Within ML-r2SCAN, tetragonal Ti4NiBiIr (I4/mcm) is found to have a transverse acoustic velocity of 2.45 km/s.
N10K10S8 (P-1) was studied in ML-r2SCAN+rVV10 shifted to the HSE06 gap, where its α_direct at λ = 589 nm equals 0.1 per μm.
Within ML-r2SCAN, rhombohedral Y3Ni8Pt (R3m) is found to have a root-mean-square Fermi velocity of 2.01 ×10⁵ m/s.
BiCa2MnO6 (R3) was studied in ML-r2SCAN+U, where its phonon free energy at 50 K equals 58.2 meV per atom.
Within ML-r2SCAN, Pd6PAl (C2) is found to have an interband contribution to ε_2 at 1 eV of 37.3.
Within ML-r2SCAN+rVV10, monoclinic Ac4SnSb2Se (P2/m) is found to have a C33 of 79 GPa.
Within ML-r2SCAN+rVV10, amorphous Ge44Se32S24 (remark: a learned potential made the glass) is found to have an average bond distance of 2.394 angstrom.
Within ML-r2SCAN, tetragonal Be4Sn4SbAs7 (P-4m2) is found to have a highest long-wavelength LO phonon frequency ω_LO of 511 1/cm.
Within ML-HSE06, monoclinic Mg3WO6 (P2_1/c) is found to have a reflectivity below the band gap of 0.106.
monoclinic CaAlF5 (P2_1/c) was studied in ML-r2SCAN + SOC, where its band gap E_g including spin-orbit coupling (r2SCAN) equals 8.17 eV.
hexagonal Li4Na2AsP (P-6m2) was studied in ML-r2SCAN+rVV10, where its predicted lowest direct bandgap equals 1.51 eV.
Within ML-r2SCAN, tetragonal AgCuAl2S4 (I-42m) is found to have an e⁻ polaron eff. mass of 0.271 m_0.
Within ML-r2SCAN, cubic In2Ni2GaS (F-43m) is found to have a volumetric mass density of 7.02 g/cm³.
Within ML-r2SCAN, monoclinic Al2Hf2O7 (C2/m) is found to have a mean longitudinal optical phonon energy of 75.2 meV.
Within ML-r2SCAN + SOC, monoclinic PuBr2Cl6 (C2/c) is found to have a k-linear conduction-band spin-splitting coefficient of 0.0000 eV Å.
Ge at the P position in rhombohedral CdInPSe (R3m) (in the growth that favours it most) was studied in ML-r2SCAN+rVV10 with HSE06 band edges (remark: further charges may be stable), where its formation energy at the VBM for charge state -1 equals 1.90 eV.
Within ML-r2SCAN+rVV10, the zinc sulfide (10-10) (P6_3mc) [4H polytype]/magnesium bromide (0001) (P-3m1) interface is found to have an interface dipole of 0.17 eV.
trigonal SrCa2As2 (P-3m1) was studied in ML-r2SCAN+rVV10, where its Debye temperature θ_D from the average phonon frequency equals 272 K.
Y2Hf2S7 (Fd-3m) was studied in ML-r2SCAN, where its DOS effective mass m*_DOS (holes) equals 1.32 m_0.
monoclinic As4ZnO9 (P2/c) was studied in ML-r2SCAN, where its transverse acoustic velocity equals 2.52 km/s.
tetragonal Ce2Zr2Ga3Cu3 (P4/mmm) was studied in ML-r2SCAN, where its universal elastic anisotropy index equals 0.56.
Within ML-r2SCAN, monoclinic YZrSe3 (C2/m) is found to have an interband contribution to ε_2 at 0.75 eV of 3.18.
Within ML-r2SCAN, hexagonal AlSn(CO3)2 (P6_3/mmc) is found to have a predicted lowest direct bandgap of 1.70 eV.
Within ML-r2SCAN, hexagonal CaAg6Zn6 (P6/mmm) is found to have a ħω_p (max) of 6.12 eV.